| crystal | functional | remark | estimated E_g excluding tail states [eV] |
|---|---|---|---|
| a-As0.48Te0.43S0.09 | ML-r2SCAN+D3 | a learned potential made the glass | 1.1 |